Within ML-r2SCAN+rVV10, C12H10ClNTe2Ba [P-1] is found to have an n-type DOS effective mass of 4 m₀.
Within ML-r2SCAN+rVV10, hexagonal Nb3S4(10-10) grown on body-centered cubic Nb(110) is found to have a Φ(Nb3S4) − Φ(Nb) of -0.6 eV.
BaScGa [P4/nmm] was studied in ML-r2SCAN, where its E_coh per atom equals 3.4 eV per atom.
Within ML-r2SCAN+rVV10, LiHgCl4 [P21/c] (at 300 K) is found to have a C_V of 1.7 MJ/(m³ K).